Learned estimates of DFT results for possibly hypothetical materials (not simulated directly).

We ran ML-r2SCAN+rVV10 on ScHfGe2N5 (space group C2) and found that its net magnetic moment μ is 0.000 μ_B/atom.
When monoclinic Ba₄SbAsI₂ (space group P2/m, no. 10) is calculated with ML-r2SCAN+rVV10, the cell volume per atom is 43.4 Å3/atom.
We ran ML-r2SCAN+rVV10 on a Fm-3m CoO(100)/Fm-3m LiF(100) junction and found that its smallest cross-interface atomic separation is 2.16 Å.
When Ba5Ge5Sb4Se2O2 (space group C2) is calculated with ML-r2SCAN+rVV10, the me*[001] is 0.77 m0.